Estimates from a network trained on simulations (not simulated directly).

When a neutral As vacancy in PdAsTe (space group P213) (As-rich) is calculated with ML-r2SCAN, the formation enthalpy is 1.23 eV.